Q: What does ML-r2SCAN give for Sr2Zn19Pt6Au [P6/mmm, hexagonal]?
A: The Pugh's ratio B/G is 3.22.

Task: estimate the ML-r2SCAN result for KHfF6 [P-1, triclinic].
Answer: Pugh's ratio B/G 2.02

Q: What does ML-r2SCAN give for LuZr2InPt2Rh2 [Cm, monoclinic]?
A: The Pugh's ratio B/G is 2.95.

Q: What does ML-r2SCAN give for Mn4Al3 [Pmn21, orthorhombic]?
A: The Pugh's ratio B/G is 1.28.

Q: What does ML-r2SCAN give for Mg2RuIn [P-1]?
A: The Pugh's ratio B/G is 2.06.

Q: What does ML-r2SCAN give for Mg2Te2Al [P4/mbm, tetragonal]?
A: The Pugh's ratio B/G is 2.72.

Task: estimate the ML-r2SCAN result for MnPd3In2 [P4/mmm, tetragonal].
Answer: Pugh's ratio B/G 3.81

Task: estimate the ML-r2SCAN result for Sr2AuSi [P21/m, monoclinic].
Answer: Pugh's ratio B/G 1.88